Surrogate-model predictions

We ran surrogate hybrid DFT (HSE06) on the arsenic–carbon complex (As_In–C_i) in InP (remark: shallow levels aren't counted) and found that its (+1/0) thermodynamic transition level above the valence band edge is 0.64 eV.
When Se on O's site next to interstitial H in HfZrO4 in Pc (an ordered alloy) is calculated with ML-predicted hybrid DFT (HSE06), the pairing energy for E_F at the CBM (positive means attraction) is 0.51 eV.
We ran ML-predicted hybrid DFT (HSE06) on the arsenic–copper complex (As_C–Cu_i) in 3C-SiC (remark: shallow levels aren't counted) and found that its (+2/0) thermodynamic transition level above the valence band edge is 1.68 eV.
We ran ML-predicted hybrid DFT (HSE06) on the vacancy–lithium complex (V_Ge–Li_i) in tetragonal GeO2 and found that its pairing energy for neutral defects (positive means attraction) is 4.18 eV.
We ran estimated DFT (r2SCAN) on bismuth hopping between interstitial positions in MgO (q = +3) and found that its migration barrier is 2.08 eV.
When Sr on Zr's site next to interstitial vanadium (V, which isn't a vacancy) in monoclinic ZrO2 in P21/c is calculated with ML-estimated hybrid DFT (HSE06), the pairing energy for Fermi level at the host's own trapped hole's level (positive means attraction) is 0.04 eV.
We ran surrogate hybrid DFT (HSE06) on the silicon–nitrogen complex (Si_C–N_i) in cubic diamond (C) (remark: shallow levels aren't counted) and found that its (+1/0) thermodynamic transition level below the conduction band edge is 3.53 eV.
When diffusion of the Na_Nb-V_Nb complex in Nb is calculated with ML-DFT (r2SCAN), the migration barrier is 1.13 eV.
When diffusion of the Hf_Si-V_Si complex in Si (q = -2) is calculated with estimated DFT (r2SCAN), the migration barrier is 2.14 eV.
When the phosphorus–tungsten complex (P_Hf–W_Hf) in baddeleyite-type HfO2 is calculated with surrogate hybrid DFT (HSE06) (remark: shallow levels aren't counted), the (+1/-1) thermodynamic transition level above the valence band edge is 4.04 eV.
We ran ML-estimated hybrid DFT (HSE06) on the hafnium–lanthanum complex (Hf_Al–La_Al) in AlN and found that its pairing energy for Hf_Al^-1 + La_Al^0 -> (Hf_Al–La_Al)^-1 (positive means attraction) is 0.61 eV.
We ran estimated hybrid DFT (HSE06) on the cadmium–strontium complex (Cd_Ga–Sr_Ga) in GaN (remark: shallow levels aren't counted) and found that its (0/-1) thermodynamic transition level above the valence band edge is 0.62 eV.
When the sodium–beryllium complex (Na_Al–Be_i) in theta-Al2O3 is calculated with surrogate hybrid DFT (HSE06), the pairing energy for E_F at the CBM (positive means attraction) is 0.55 eV.
We ran ML-predicted hybrid DFT (HSE06) on the germanium–phosphorus complex (Ge_Ga–P_Ga) in beta-Ga2O3 and found that its pairing energy for Ge_Ga^+1 + P_Ga^+2 -> (Ge_Ga–P_Ga)^+3 (positive means attraction) is -0.62 eV.
When the indium–tungsten complex (In_Ga–W_Ga) in GaAs is calculated with ML-hybrid DFT (HSE06), the pairing energy for E_F at the VBM (positive means attraction) is -0.07 eV.
When the carbon–tin complex (C_N–Sn_B) in hexagonal BN is calculated with ML-hybrid DFT (HSE06), the pairing energy for C_N^0 + Sn_B^+1 -> (C_N–Sn_B)^+1 (positive means attraction) is 0.73 eV.
We ran surrogate hybrid DFT (HSE06) on the gallium–indium complex (Ga_Zn–In_O) in InGaZnO4 in P2/m, #10 (ordered arrangement of the alloy atoms) and found that its pairing energy for Ga_Zn^+1 + In_O^+3 -> (Ga_Zn–In_O)^+4 (positive means attraction) is -1.1 eV.
We ran surrogate hybrid DFT (HSE06) on Ta on Ga's site next to interstitial F in zinc-blende GaP in F-43m (remark: shallow levels aren't counted) and found that its (+1/0) thermodynamic transition level above the valence band edge is 1.17 eV.
We ran surrogate hybrid DFT (HSE06) on Al on Mo's site next to interstitial Be in 2H-MoS2 in P63/mmc and found that its pairing energy for neutral defects (positive means attraction) is 3.71 eV.
When the scandium–selenium complex (Sc_Si–Se_O) in quartz (SiO2) in P3_221, #154 is calculated with ML-estimated hybrid DFT (HSE06) (remark: shallow levels aren't counted), the (+1/0) thermodynamic transition level below the conduction band edge is 5.41 eV.
When Nb on Sr's site next to Y on Ti's site in tetragonal SrTiO3 in I4/mcm is calculated with ML-estimated hybrid DFT (HSE06) (remark: shallow levels aren't counted), the (+2/+1) thermodynamic transition level above the valence band edge is 2.36 eV.
We ran surrogate hybrid DFT (HSE06) on Te on O's site next to W on Zr's site in ZrSiO4 in I41/amd (remark: shallow levels aren't counted) and found that its (-1/-2) thermodynamic transition level above the valence band edge is 5.96 eV.
We ran estimated hybrid DFT (HSE06) on the nitrogen–nitrogen complex (N_O–N_i) in hexagonal La2O3 in P-3m1, #164 and found that its pairing energy for N_O^-1 + N_i^+1 -> (N_O–N_i)^0 (positive means attraction) is 1.13 eV.
We ran ML-estimated hybrid DFT (HSE06) on the hafnium–yttrium complex (Hf_Be–Y_Be) in bromellite (BeO) and found that its pairing energy for Hf_Be^-1 + Y_Be^-1 -> (Hf_Be–Y_Be)^-2 (positive means attraction) is 1.99 eV.